Machine-learning estimates, not calculations

bixbyite Y2O3, S on O's site next to interstitial K by ML-HSE06 -> binding energy associated with S_O(+4) + K_i(+1) → S_O–K_i(+5) -0.85 eV
ZrO2 (space group P42/nmc), 0 state of the interstitial Si atom, tetragonal by ML-estimated r2SCAN -> rate-limiting migration barrier 1.39 eV
zinc-blende SiGe (space group F-43m), Ag in place of one Si atom next to an Al_Si substitution, an ordered alloy by estimated HSE06 -> stabilization energy of the pair in Ag_Si(-1) + Al_Si(-1) → Ag_Si–Al_Si(-2) -0.15 eV
wurtzite BeO (space group P63mc), Li_Be substitutional defect next to the Zn_Be substitutional defect by surrogate HSE06 -> binding energy (attraction positive) for Li_Be(0) + Zn_Be(+1) → Li_Be–Zn_Be(+1) 0.44 eV
diamond (C), Sn on C's site next to interstitial Mn by ML-estimated HSE06 (remark: shallow levels aren't counted) -> +1/0 level, VBM-referenced 3.89 eV
4H-SiC (space group P63mc), Ta_Si substitutional defect adjacent to Pt occupying one Si site by surrogate HSE06 (remark: shallow levels aren't counted) -> 0/-1 level relative to the VBM 2.04 eV
InGaZnO4 (space group P2/m), Re on In's site next to Zr on In's site, an ordered alloy by ML-predicted HSE06 -> neutral binding energy 0.19 eV
GaAs (space group F-43m), Be(i), q = 0, zinc-blende by surrogate r2SCAN -> long-range migration barrier 0.75 eV
Hf0.5Zr0.5O2 in hafnia's polar orthorhombic form, with Hf and Zr in alternate (001) planes, gallium replacing a hafnium atom paired with tellurium at an oxygen site by ML-predicted HSE06 -> binding energy (positive if they attract) (between neutral defects) 2.42 eV
B4 ZnO, complex of Ga on the Zn site and interstitial F by surrogate HSE06 (remark: shallow levels aren't counted) -> energy of the +1/0 transition above the valence band top 0.03 eV
rutile SnO2, P on Sn's site next to interstitial F by estimated HSE06 -> defect-pair binding energy for P_Sn(+1) + F_i(0) → P_Sn–F_i(+1) 0.63 eV
zircon, ZrSiO4, C on O's site next to interstitial Fe by ML-estimated HSE06 -> E_B (neutral) 3.07 eV